A machine-learned model estimated all of the following values to approximate the stated functional; they are not calculations or measurements. Some random noise has been added.

The ML-HSE06 data give the overall cluster binding energy (all species neutral, positive when more stable than the fully separated parts) for a vacancy with two Se and two N on neighbouring lattice sites in Ge (Fd-3m) as 8.02 eV.
The work of separation after relaxation for the Pd(111)-on-C-ended tungsten carbide-type WC(0001) interface carrying C at 2.3 atoms per nm² (remark: this method has passed no lab check, and failed one on pairs that react), according to ML-r2SCAN+rVV10, is 3.4 J/m².
Question: For a complex of substitutional P on the Al site and the O monovacancy at nearest-neighbour separation in LaAlO3, what is the pair binding energy (neutral charge states, negative if unbound) in ML-HSE06? Answer: 0.94 eV.
Using ML-r2SCAN, we find that the interface segregation energy (referenced to the dopant inside the semiconductor, negative if the best interface site attracts it) for a substitutional Bi atom at the boundary between SiGe(001) and a film of Al (fcc) (remark: an idealized interface) is -0.90 eV.
Applied to one Na atom in an interstitial position as a nearest neighbour of one Ni atom in an interstitial position in GaSb, ML-HSE06 gives the neutral-pair binding energy (positive when the pair is more stable than its separate neutral parts) as about 0.9 eV.
Applied to crystalline InGaZnO4, with Ga and Zn ordered in rows containing N substituting for O and a vacancy on the Ga sublattice as nearest neighbours, ML-HSE06 gives the pair binding energy (energy of the isolated neutral defects minus that of the neutral pair) as about 0.58 eV.
In this work, the interface segregation energy (referenced to the dopant inside the semiconductor, negative if the best interface site attracts it) for ErSi (CrB type) on Si(110) with an extra Hf atom between lattice sites at the interface (remark: an idealized interface) at the ML-r2SCAN level is about -1.56 eV.
Within ML-r2SCAN+rVV10, the relaxed adhesion energy (work per area to split the interface, minimized over which surface keeps the impurity) for Ni2Si(210) (Co2Si structure) covered first with Mg at 2.4 atoms per nm² and then with Ag(111) (remark: this method has passed no lab check, and failed one on pairs that react) comes to about 2.1 J/m².
The segregation energy (negative when the best interface site is more stable than a site inside the semiconductor) for an extra S atom between lattice sites at the interface of Ge(001) with an overlayer of NiGa (CsCl type) (remark: an idealized interface), according to ML-r2SCAN, is -1.6 eV.
Within the ML-HSE06 approximation, the pairwise binding energy for an extra Zr atom between lattice sites paired with Ag on the Ge sublattice at nearest-neighbour distance in SiGe, ordered as zinc blende (the real alloy is random) (remark: all defects neutral) takes the value 2.8 eV.
Next is Cu(111) on zircon-type HfSiO4(100) with 5.1 atoms/nm² of C where the two meet (remark: not checked against measurements), where ML-r2SCAN puts the relaxed film-substrate work of separation at 0.3 J/m².
Property: segregation energy per dopant atom; system: one Cl atom in an interstitial position at the interface that Si(001) forms with Re (remark: an idealized interface); ML-r2SCAN value: -3.2 eV.
ML-r2SCAN+rVV10 | Fe(110) in contact with NaCl(110) (rock salt structure) across an interface containing 0.17 ML of H (remark: this method failed a lab check: a work of adhesion's change between two substrates) | work of separation after relaxation | 0.7 J/m2
Entry for Mg occupying one Ga site immediately neighbouring the Te-on-As substitution in In0.5Ga0.5As, with In and Ga in alternate (001) planes (the real alloy is mostly random): ML-HSE06 neutral-pair binding energy (positive when the pair is more stable than its separate neutral parts) = about 1.6 eV.
